Task: estimate the ML-r2SCAN meta-GGA result for Y3ZnGa2 in P4/mmm.
Answer: density 5.7 g/cm³

Q: What does ML-r2SCAN meta-GGA give for MgCo$_2$Al$_3$ in No. 38?
A: The density is 4.4 g/cm³.